Estimates, from a fitted model

For each compound: ML-estimated static relative permittivity; ML-estimated formation enthalpy [eV/atom]
TbTiClO3 = 14 -3.37
TbHfNbO6 (#62) = 25 -3.52
Al0.7In0.3N = 10 -1.14
Ni2TeSO7 (#4) = 8.0 -1.36
Bi2MnPbSe6 = 58 -0.43
Ba2Yb0.95Er0.05NbCe0.018O6.04 = 34 -3.47
Sr2BeGe2O6.95Te0.05 = 9 -2.71
TbTiNbO6 = 28 -3.37
Ca2NbBiO6 = 43 -2.71
Mg0.89Fe0.11O = 11 -2.89
La1.96Y0.04MgSnO6 = 20 -3.17
Al0.75BiB2.25O6 = 10 -2.44
RbSbO3 (#38) = 10 -1.83
KGaI4O12 = 10 -0.77
RbVZnSe4 = 9 -0.91
LiMgNbO4 = 13 -2.90